# Learned estimates of DFT results for possibly hypothetical materials (not calculations)

We ran ML-HSE06+SOC on In0.5Ga0.5As0.9375Sb0.0625/AlAs0.4375Sb0.5625 on ZnS0.25Te0.75(110) (remark: this method failed a lab check) and found that its electron barrier from the first layer into the second is 0.89 eV. When GaSb/Hg0.4375Cd0.4375Mg0.125S0.6875Se0.125Te0.1875 on GaSb(001) is calculated with ML-HSE06+SOC (remark: this method failed a lab check), the electron barrier from the first layer into the second is -0.78 eV.